Machine-learning estimates for real and hypothetical materials (not calculations):

| Compound | Method | Remark | Density [g/cm³] |
|---|---|---|---|
| amorphous Ta57Sr43 oxide | ML-r2SCAN+rVV10 | a learned potential made the glass | 6.57 |
| Bi0.6Ge0.4O1.7 glass | ML-r2SCAN+rVV10 | a learned potential made the glass | 7.13 |
| amorphous Ni19Ti26Nb28P27 | ML-r²SCAN | a learned potential made the glass | 6.56 |
| amorphous La68Al24Ca8 oxide | ML-r2SCAN+rVV10 | a learned potential made the glass | 5.48 |
| amorphous Sn40Zn37In13Hf10 oxide | ML-r2SCAN+rVV10 | a learned potential made the glass | 6.74 |
| Al0.66Ta0.34O1.84 glass | ML-r2SCAN+rVV10 | a learned potential made the glass | 5.33 |
| Ba0.71Si0.21Mg0.08O1.21 glass | ML-r2SCAN+rVV10 | a learned potential made the glass | 5.04 |
| La0.88Si0.12OxNy glass (N/(N+O) = 0.46) | ML-r2SCAN+rVV10 | a learned potential made the glass | 5.97 |
| As29Si15Te56 glass | ML-r2SCAN+rVV10 | a learned potential made the glass | 4.90 |
| In0.77Si0.15Zn0.08O1.535 glass | ML-r2SCAN+rVV10 | a learned potential made the glass | 6.17 |
| Pb0.37Te0.33Ba0.3O1.33 glass | ML-r2SCAN+rVV10 | a learned potential made the glass | 6.37 |
| Ag14Si12Te74 glass | ML-r2SCAN+rVV10 | a learned potential made the glass | 5.82 |
| Zr0.56Ga0.16Te0.14Si0.14O1.92 glass | ML-r2SCAN+rVV10 | a learned potential made the glass | 4.95 |
| Ge10Se46Te44 glass | ML-r2SCAN+rVV10 | a learned potential made the glass | 4.99 |
| amorphous Mo63Co30Ti7 | ML-r²SCAN | a learned potential made the glass | 9.44 |
| Si0.87Ca0.13O1.87 glass | ML-r2SCAN+rVV10 | a learned potential made the glass | 2.36 |
| Sn0.76Sr0.12Ga0.12O1.82 glass | ML-r2SCAN+rVV10 | a learned potential made the glass | 6.17 |
| Si0.69Te0.31O2 glass | ML-r2SCAN+rVV10 | a learned potential made the glass | 3.40 |
| Ge4Sb21Se75 glass | ML-r2SCAN+rVV10 | a learned potential made the glass | 4.80 |
| Nb0.66Sn0.2W0.14O2.47 glass | ML-r2SCAN+rVV10 | a learned potential made the glass | 4.72 |
| La0.53B0.32Si0.15OxNy glass (N/(N+O) = 0.5) | ML-r2SCAN+rVV10 | a learned potential made the glass | 5.13 |
| glassy B17Fe66Hf10Ta7 | ML-r²SCAN | a learned potential made the glass | 9.54 |
| glassy Co17Fe73P10 | ML-r²SCAN | a learned potential made the glass | 7.57 |
| Zn0.69In0.17Sn0.1Ga0.04O1.205 glass | ML-r2SCAN+rVV10 | a learned potential made the glass | 6.01 |